Calculated results with some random noise added

4H-SiC, complex of a Cl atom occupying a C lattice site and a vanadium atom occupying a Si lattice site
functional: approximate HSE06 hybrid DFT
binding energy (positive if they attract) (Fermi level at the conduction band's bottom): 1.09 eV

wurtzite GaN, Be-Fe pair (BeGa–FeGa)
functional: approximate HSE06 hybrid DFT
binding energy (positive if they attract) (Fermi level at the valence band's top): 0.14 eV

zinc-blende GaAs in F-43m, cubic, N-O pair (NAs–OAs)
functional: approximate HSE06 hybrid DFT
binding energy (positive if they attract) (Fermi level at the valence band's top): 0.22 eV

α-quartz SiO2, Al-C pair (AlSi–CO)
functional: approximate HSE06 hybrid DFT
binding energy (positive if they attract) (Al_Si(-1) + C_O(+2) → Al_Si–C_O(+1)): 2.92 eV

monoclinic ZrO2, Al-La pair (AlZr–LaZr)
functional: approximate HSE06 hybrid DFT
remark: the host may rearrange around Al_Zr–La_Zr(0)
binding energy (positive if they attract) (Al_Zr(0) + La_Zr(0) → Al_Zr–La_Zr(0)): 2.08 eV

α-Al2O3, Ge-H pair (Ge(Al)–H(i))
functional: approximate HSE06 hybrid DFT
binding energy (positive if they attract) (Ge_Al(+1) + H_i(-1) → Ge_Al–H_i(0)): 1.46 eV

baddeleyite-type HfO2, hafnium–oxygen divacancy (VHf–VO)
functional: approximate HSE06 hybrid DFT
remark: the host may rearrange around v_Hf–v_O(+2); a lower state of v_Hf–v_O(+2) may be missing; the host may rearrange around v_Hf(0)
binding energy (positive if they attract) (v_Hf(0) + v_O(+2) → v_Hf–v_O(+2)): 0.16 eV

bixbyite In2O3, C-F pair (C(O)–F(i))
functional: approximate HSE06 hybrid DFT
remark: C_O–F_i(+2) can rearrange into a lower defect; F_i can rearrange into a lower defect
binding energy (positive if they attract) (Fermi level at the conduction band's bottom): 0.67 eV

alpha-quartz GeO2, N-vacancy pair (NO–VO)
functional: approximate HSE06 hybrid DFT
remark: N_O–v_O(0) has rearranged away from the named sites
binding energy (positive if they attract) (between neutral defects): 1.42 eV

HfZrO4 in Pc, monoclinic, Al-W pair (AlZr–WHf), atomically ordered alloy
functional: approximate HSE06 hybrid DFT
binding energy (positive if they attract) (Al_Zr(0) + W_Hf(+2) → Al_Zr–W_Hf(+2)): 0.54 eV

beta-Si3N4, P-P pair (PSi–PSi)
functional: approximate HSE06 hybrid DFT
binding energy (positive if they attract) (between neutral defects): 2.9 eV

rutile (TiO2), oxygen–titanium divacancy (VO–VTi)
functional: approximate HSE06 hybrid DFT
remark: sensitive to the host's soft mode; the host may rearrange around v_O–v_Ti(+1); the host may rearrange around v_Ti(-1)
binding energy (positive if they attract) (v_O(+2) + v_Ti(-1) → v_O–v_Ti(+1)): 1.41 eV

monoclinic Ga2O3, Hf-O pair (Hf(Ga)–O(i))
functional: approximate HSE06 hybrid DFT
binding energy (positive if they attract) (Hf_Ga(+1) + O_i(0) → Hf_Ga–O_i(+1)): 0.29 eV

tungstenite (WS2) in P63/mmc, hexagonal, O-H pair (O(S)–H(i))
functional: approximate HSE06 hybrid DFT
binding energy (positive if they attract) (between neutral defects): 0.86 eV

diamond cubic Si, Sn-Cl pair (Sn(Si)–Cl(i))
functional: approximate HSE06 hybrid DFT
binding energy (positive if they attract) (Sn_Si(0) + Cl_i(0) → Sn_Si–Cl_i(0)): -0.11 eV

wurtzite AlN in P63mc, Mg on Al's site next to Mg on Al's site
functional: approximate HSE06 hybrid DFT
binding energy (positive if they attract) (Fermi level at the valence band's top): 0.19 eV

wurtzite ZnO in P63mc, hexagonal, F-Sn pair (FO–SnZn)
functional: approximate HSE06 hybrid DFT
binding energy (positive if they attract) (between neutral defects): 1.26 eV